{"formula": "KLiMgSe₂", "sg": "P3m1", "xc": "ML-r²SCAN", "valence-band hole effective mass [m_0]": 1.4}
{"formula": "β-Al1.5In0.5O3/β-Al1.25Ga0.75O3 on β-Ga2O3(−201)", "xc": "an ML model of a dielectric-dependent hybrid + SOC", "remark": "this method failed a lab check", "valence band offset of β-Al₁.₅In₀.₅O₃ with respect to β-Al₁.₂₅Ga₀.₇₅O₃ [eV]": 0.2}
{"formula": "Lu₂MoSe₆ (110) surface", "sg": "C2/c", "xc": "ML-r²SCAN", "IP [eV]": 5.8}
{"formula": "LaVMo (110) surface", "sg": "Imma", "xc": "ML-r²SCAN", "work function φ [eV]": 2.8}
{"formula": "Zr₆Mn₈Cu₄W (201) surface", "sg": "P1", "xc": "ML-r²SCAN", "surface energy σ [J m-2]": 2.1}
{"formula": "Ni₆RuTe₂", "sg": "I4mm", "xc": "ML-LDA", "shear modulus μ [GPa]": 68}
{"formula": "Ge(111) contacted by CaAl₂", "xc": "ML-r²SCAN", "interface energy [J m-2]": 0.1}
{"formula": "amorphous Fe69Y17Sc14 oxynitride with 50% N", "xc": "ML-r²SCAN", "remark": "a learned potential made the glass", "static relative permittivity ε_r": 19}
{"formula": "MnZrCu₄Si₄", "sg": "P4/mmm", "xc": "ML-r²SCAN", "shear modulus μ [GPa]": 68}
{"formula": "R-3m RbLaS2(10-11) on Pm-3m SrZrO3(100), fit 3", "xc": "ML-r2SCAN+rVV10 with HSE06 band edges", "valence band offset of RbLaS₂ with respect to SrZrO₃ [eV]": 0.8}
{"formula": "BaCa3S4", "sg": "R-3m", "case": "(01-15) surface", "xc": "ML-r2SCAN+rVV10", "surface energy σ [J m-2]": 0.7}
{"formula": "Ra4In6O13", "sg": "I4/m", "case": "interstitial Br", "xc": "an ML model of the study of a defect (r2SCAN, against HSE06's band edges)", "remark": "further charges may be stable", "defect formation energy at mid-gap under the most favorable growth conditions [eV]": 3.9}